Properties predicted by machine learning for known or invented materials (not simulated directly):

ML-r2SCAN and HSE06 run on BaLu₄MnSe₂O₁₁ in Pm finished: largest harvesting figure = 2.8 GPa
ML-DFT (r2SCAN) run on CrClO₃ in R3m finished: largest harvesting figure = 1.3 GPa
ML-DFT (r2SCAN) run on BeGaSiN3 in Cc finished: largest harvesting figure = 3.3 GPa
ML-DFT (r2SCAN) run on CaZnO₂ in P3₁21 finished: largest harvesting figure = 29.9 GPa